formula  theory  remark  electron barrier [eV]
orthorhombic PtGe(001) on a rhombohedral Ba₂NF(0001) substrate  ML-r2SCAN+rVV10 with HSE06 band edges  this method failed a lab check  1.43
I4/m Nb5Se4(110) on F-43m CdTe(110)  ML-r2SCAN+rVV10 with HSE06 band edges  this method failed a lab check  0.23
P-3m1 Zr5Te6(10-10) on Pmn21 Cu2ZnSiS4(010)  ML-r2SCAN+rVV10 with HSE06 band edges  this method failed a lab check  1.13
Pm-3n V3Sb(100) on C2/c BiVO4(010)  ML-r2SCAN+rVV10 with HSE06 band edges  this method failed a lab check  0.40
cubic TiC(100) on a t-ZrO₂(001) substrate  ML-r2SCAN+rVV10 with HSE06 band edges  this method failed a lab check  1.91
cubic PrB₆(111) on a cubic SiGe(110) substrate  ML-r2SCAN+rVV10 with HSE06 band edges  this method failed a lab check; 4f levels left out  0.78
cubic ZrN(100) on a SiO₂(001) [P4₃2₁2] substrate  ML-r2SCAN+rVV10 with HSE06 band edges  this method failed a lab check  2.82
tetragonal Mo₂B(001) on a tetragonal BAsO₄(100) substrate  ML-r2SCAN+rVV10 with HSE06 band edges  this method failed a lab check  2.09